Machine-learning estimates, not calculations

Within ML-HSE06, Zn occupying one Si site directly beside one Re atom in place of a host Hf atom in HfSiO4 [I41/amd] is found to have an energy lowering upon pairing, Re_Hf(-2) + Zn_Si(-2) → Re_Hf–Zn_Si(-4) of -1.03 eV.

Within ML-predicted r2SCAN, Ti_i carrying total charge +1 in Si2N2O (orthorhombic) is found to have a long-range migration barrier of 0.78 eV.

Within ML-estimated HSE06, an interstitial F atom directly beside Ti at a site normally held by Al in θ-Al2O3 [C2/m] is found to have a pair binding energy at total charge +1 of 0.28 eV.

K substituting for Ge next to a V_O vacancy in rutile GeO2 was studied in ML-estimated HSE06 (remark: shallow levels aren't counted), where its E(+3/+2) − E_VBM equals 0.02 eV.

Within ML-HSE06, Mg replacing a Hf atom beside Be in place of one Hf atom in monoclinic HfO2 (remark: shallow levels aren't counted) is found to have a -2/-4 thermodynamic level below the CBM of 3.49 eV.

Interstitial H and the F-on-As substitution side by side in zinc-blende GaAs was studied in surrogate HSE06 (remark: shallow levels aren't counted), where its thermodynamic charge transition level (+1/-1) from the valence band equals 1.13 eV.

Interstitially diffusing Cr, q = +3 in WSe2 (bulk 2H) was studied in ML-estimated HSE06, where its migration barrier equals 1.32 eV.

A nearest-neighbor pair of a F_i interstitial and a carbon interstitial in β-Ga2O3 was studied in estimated HSE06, where its binding energy (positive if they attract) (between neutral defects) equals 2.94 eV.

The I_O-Fe_i pair in bixbyite In2O3 [Ia-3] was studied in ML-predicted HSE06, where its equilibrium binding energy at the conduction band's bottom equals 0.15 eV.

An interstitial H atom and a single Cr interstitial side by side in monoclinic ZrO2 was studied in surrogate HSE06 (remark: shallow levels aren't counted), where its ε(+3/+2) − E_V equals 2.62 eV.

The nearest-neighbour pair of Na occupying one Si site and Br substituting for N in β-Si3N4 was studied in ML-HSE06, where its binding energy with the Fermi level at the conduction band's bottom equals 0.3 eV.

Lu on Ga's site next to Y on Ga's site in wurtzite GaN was studied in estimated HSE06, where its binding energy with pair and constituents neutral equals -0.07 eV.

Ba on Y moving with a neighbouring V_Y in the -4 charge state in Y2O3 (bixbyite) was studied in estimated HSE06, where its migration barrier equals 2.69 eV.

Within estimated HSE06, Fe on the Sc site beside F on the O site in bixbyite Sc2O3 (remark: shallow levels aren't counted) is found to have a thermodynamic +1/0 level above the valence band of 2.82 eV.

Within ML-estimated HSE06, Sc at a site normally held by Al in the first coordination shell of substitutional Se on the N site in wurtzite AlN [P63mc] is found to have a pair binding energy for a Fermi level at mid-gap of 0.05 eV.

Within estimated HSE06, B at a site normally held by Si directly beside a single La atom replacing C in 4H-SiC is found to have a binding energy (positive if they attract) (B_Si(-1) + La_C(0) → B_Si–La_C(-1)) of 1.9 eV.

The As-on-Ca substitution and a single S atom replacing F on neighbouring sites in fluorite CaF2 was studied in ML-HSE06 (remark: shallow levels aren't counted), where its 0/-2 level, VBM-referenced equals 6.33 eV.

A Si atom occupying a Ga site paired with a Li_i interstitial in InGaZnO4 [P2/m] (an ordered alloy) was studied in ML-HSE06, where its fixed-charge binding energy (q = +2) equals -0.25 eV.

An extra Cu atom between lattice sites directly beside the Co_i defect in silicon was studied in ML-predicted HSE06, where its pair binding energy for a Fermi level at the conduction band's bottom equals 0.64 eV.

Within ML-estimated HSE06, the Ga_W substitutional defect next to a single Ni interstitial in bulk 2H-WS2 is found to have a binding energy (positive if they attract) (Ga_W(-2) + Ni_i(+1) → Ga_W–Ni_i(-1)) of 1.38 eV.

F on interstitial sites [-1] in TiO2 (anatase) was studied in estimated HSE06, where its kinetic barrier to long-range diffusion equals 0.56 eV.

A complex of Ge in place of one La atom and Sr on the La site in rhombohedral perovskite LaAlO3 was studied in surrogate HSE06 (remark: shallow levels aren't counted), where its thermodynamic charge transition level (-2/-4) from the valence band equals 5.1 eV.

Al on Mo's site next to Se on S's site in 2H-MoS2 [P63/mmc] was studied in ML-estimated HSE06, where its pair binding energy for a Fermi level at the valence band's top equals 0.05 eV.

Within estimated HSE06, a complex of arsenic at a zinc site and a Cu_Zn substitution in B4 ZnO is found to have an association energy for As_Zn(+1) + Cu_Zn(0) + e⁻ → As_Zn–Cu_Zn(0) of 0.59 eV.